ML-r2SCAN gives Sr2PdNi2 in C2/m a resistivity times mean free path along worst axis of 42.5 ×10⁻¹⁶ Ω m².

ML-r2SCAN predicts that Ti4RuZn3 in R3m has an interband ε2 (1.5 eV) of 31.3.

ML-r²SCAN+rVV10 predicts that ordered BaTe0.25S0.75 in P2/c has a vibrational free energy (50 K) of 20.8 meV/atom.

ML-r2SCAN predicts that La2MgGa4Sn3 in P-4m2 has a sunlight absorbed by an opaque piece of 33.4 %.

ML-r2SCAN gives Rh3Zn2Sn in P-3m1 an interband ε2 (0.75 eV) of 19.0.

ML-r2SCAN predicts that BiCrO4Br in C2/m has an estimated least direct gap slope with log volume of 1.51 eV.

ML-r²SCAN+SOC gives CsICl4 in I4/mcm a valence spin splitting coefficient α of 0.0000 eV Å.